According to ML-r2SCAN, hexagonal Sc₂Mg₃N₄ in P6₃/mmc, No. 194 has an energy of formation of -1.34 eV per atom. At the ML-r2SCAN level, tetragonal MnZn₂CuS₄ in I4̄2m, No. 121 shows an energy of formation of -0.81 eV per atom. According to ML-r2SCAN, Ba3LaBiO3 in P4/mmm has an energy of formation of -2.61 eV per atom. At the ML-r2SCAN+rVV10 level, Ge(SeO4)F2 in P1 shows an energy of formation of -1.41 eV per atom.